{"formula": "K2N4NiO12", "sg": "P-1", "case": "(01-2) surface, from the bulk band edges", "xc": "ML-HSE06", "ionisation energy [eV]": 7.7}
{"formula": "Ag2O3Pb2", "sg": "I4/mmm", "case": "(112) surface, from the bulk band edges", "xc": "ML-HSE06", "ionisation energy [eV]": 5.1}
{"formula": "GaLiS4Sr2", "sg": "P2_1/m", "case": "(10-1) surface, from the bulk band edges", "xc": "ML-HSE06", "ionisation energy [eV]": 4.8}
{"formula": "GeLi2Se4Zn", "sg": "I-42m", "case": "(001) surface, from the bulk band edges", "xc": "ML-HSE06", "ionisation energy [eV]": 5.1}
{"formula": "Bi2S3", "sg": "R-3m", "case": "(0001) surface, from the bulk band edges", "xc": "ML-HSE06", "ionisation energy [eV]": 6.5}
{"formula": "As2CaCdNa2", "sg": "Pmc2_1", "case": "(110) surface, from the bulk band edges", "xc": "ML-HSE06", "ionisation energy [eV]": 3.2}
{"formula": "O9RaTi4", "sg": "Pmmn", "case": "(001) surface, from the bulk band edges", "xc": "ML-HSE06", "ionisation energy [eV]": 8.1}
{"formula": "GePtTe", "sg": "Pca2_1", "case": "(100) surface, from the bulk band edges", "xc": "ML-r2SCAN", "ionisation energy [eV]": 5.1}
{"formula": "Sc2GeTe", "sg": "I-42d", "case": "(110) surface, from the bulk band edges", "xc": "ML-HSE06", "ionisation energy [eV]": 4.6}
{"formula": "F14Na3Nb2Tl", "sg": "P4/mcc", "case": "(001) surface, from the bulk band edges", "xc": "ML-HSE06", "ionisation energy [eV]": 8.4}
{"formula": "BiHfLiS4", "sg": "Imma", "case": "(101) surface, from the bulk band edges", "xc": "ML-r2SCAN", "ionisation energy [eV]": 4.8}
{"formula": "Nd2Se5Zr", "sg": "Pnma", "case": "(100) surface, from the bulk band edges", "xc": "ML-HSE06", "remark": "4f levels left out", "ionisation energy [eV]": 5.1}
{"formula": "SnB4S7", "sg": "Pmn21", "case": "(001) surface, from the bulk band edges", "xc": "ML-HSE06", "ionisation energy [eV]": 5.8}
{"formula": "MgO8RaSi2Sr2", "sg": "P-3", "case": "(0001) surface, from the bulk band edges", "xc": "ML-r2SCAN", "ionisation energy [eV]": 5.7}
{"formula": "F10HIPb2", "sg": "R3", "case": "(01-12) surface, from the bulk band edges", "xc": "ML-r2SCAN+rVV10", "ionisation energy [eV]": 8.0}
{"formula": "NbO12PdSr3VZr", "sg": "Imm2", "case": "(121) surface, from the bulk band edges", "xc": "ML-HSE06", "ionisation energy [eV]": 7.1}
{"formula": "As6BaIr4", "sg": "C2/c", "case": "(001) surface, from the bulk band edges", "xc": "ML-r2SCAN", "ionisation energy [eV]": 4.0}
{"formula": "O4PoTi", "sg": "I4_1md", "case": "(110) surface, from the bulk band edges", "xc": "ML-HSE06", "ionisation energy [eV]": 7.2}
{"formula": "F40LiNi7SiY7", "sg": "P1", "case": "(101) surface, from the bulk band edges", "xc": "ML-HSE06", "ionisation energy [eV]": 9.0}
{"formula": "AgInCr2O8·2H2O", "sg": "P-1", "case": "(001) surface, from the bulk band edges", "xc": "ML-r2SCAN", "ionisation energy [eV]": 6.7}
{"formula": "ZnAl2S4", "sg": "Pnma", "case": "(010) surface, from the bulk band edges", "xc": "ML-HSE06", "ionisation energy [eV]": 7.5}
{"formula": "Bi2O2Se", "sg": "I4/mmm", "case": "(114) surface, from the bulk band edges", "xc": "ML-r2SCAN", "ionisation energy [eV]": 4.9}
{"formula": "Cd2P4Sn", "sg": "Pnma", "case": "(101) surface, from the bulk band edges", "xc": "ML-HSE06", "ionisation energy [eV]": 4.8}
{"formula": "Ce3Rb4Se8U", "sg": "R-3m", "case": "(01-18) surface, from the bulk band edges", "xc": "ML-r2SCAN+rVV10", "ionisation energy [eV]": 2.8}
{"formula": "CdCl6KNi", "sg": "C2", "case": "(101) surface, from the bulk band edges", "xc": "ML-HSE06", "ionisation energy [eV]": 8.0}
{"formula": "O5RhSr2", "sg": "Pnma", "case": "(001) surface, from the bulk band edges", "xc": "ML-HSE06", "ionisation energy [eV]": 5.0}
{"formula": "WO3", "sg": "P21/c", "case": "(001) surface, from the bulk band edges", "xc": "ML-HSE06", "ionisation energy [eV]": 9.0}
{"formula": "Al4CrMoO12V3", "sg": "R3", "case": "(13-41) surface, from the bulk band edges", "xc": "ML-r2SCAN+U", "ionisation energy [eV]": 4.6}
{"formula": "Cd2CuO8P2", "sg": "P-1", "case": "(100) surface, from the bulk band edges", "xc": "ML-r2SCAN", "ionisation energy [eV]": 6.8}
{"formula": "Ba2NiO6Te", "sg": "Fm-3m", "case": "(100) surface, from the bulk band edges", "xc": "ML-r2SCAN+U", "ionisation energy [eV]": 4.3}
{"formula": "CrS3Y", "sg": "R3c", "case": "(11-20) surface, from the bulk band edges", "xc": "ML-r2SCAN+rVV10", "ionisation energy [eV]": 6.0}
{"formula": "Be31O32Pd", "sg": "P1", "case": "(1-11) surface, from the bulk band edges", "xc": "ML-HSE06", "ionisation energy [eV]": 6.7}